# Surrogate-model predictions for possibly hypothetical materials (not first-principles results)

With ML-HSE06, we obtain for a Br atom occupying a Se lattice site (BrSe) in Ge2SeS [Pmc21, orthorhombic] (remark: further charges may be stable) a transition level ε(0/-1) measured from the VBM of 1.37 eV.
With ML-r²SCAN, we obtain for BaSr3Co2 [Pmc21, orthorhombic] an intraband plasma frequency of 1.13 eV.
Calculations on the LuCl3 homobilayer with ML-r2SCAN+rVV10 (remark: this method failed a lab check) yield a separation energy per unit area of 0.169 J/m2.
With ML-HSE06, we obtain for La3SmSc4O12 [Pm, monoclinic] an ion-clamped dielectric constant of 4.26.